Machine-learning estimates, not calculations

crystal & theory & remark & work of separation [J/m²] \\
\hline
LiGaO$_2$(010)/CoAl(110) interface & ML-r2SCAN+rVV10 & this method failed a lab check: a work of adhesion's change between two substrates & 1.75 \\
Fddd RuGa2(010) on I4/mmm KrF2(101) & ML-r2SCAN+rVV10 & - & 4.31 \\